triclinic Sc₂CdAg₂S₅ [P-1, triclinic] by ML-HSE06 => linear birefringence 0.127
monoclinic PbGe₅O₁₂ [P2, monoclinic] by ML-r2SCAN and HSE06 => linear birefringence 0.064
orthorhombic C₁₈H₁₂N₄O₄ [Pbam, orthorhombic] by ML-HSE06 => linear birefringence 0.427
monoclinic Ca₂Sn₅Si₈O₂₂F₂ [C2/m, monoclinic] by ML-HSE06 => linear birefringence 0.066
Ca2InAg2F9 [P-1] by ML-HSE06 => linear birefringence 0.020
monoclinic PtMn₂(HPO₃)₃ [Cm, monoclinic] by ML-HSE06 => linear birefringence 0.072
trigonal Al₃Cd₃SbSe₉ [P-31m, trigonal] by ML-r2SCAN and r2SCAN+rVV10 => linear birefringence 0.214
rhombohedral Li₆BaCd₂O₆ [R-3, rhombohedral] by ML-HSE06, of the electrons alone, at long wavelengths => linear birefringence 0.024
Rb8Cu3Ge2F28 [C2] by ML-HSE06 => linear birefringence 0.141
orthorhombic YScGa₂B₄O₁₂ [Amm2, orthorhombic] by ML-r2SCAN => linear birefringence 0.073
orthorhombic Rb₂TiO₃ [Cmce, orthorhombic] by ML-r2SCAN => linear birefringence 0.063
tetragonal Zn₃MoN₄ [I-42m, tetragonal] by ML-r2SCAN => linear birefringence 0.053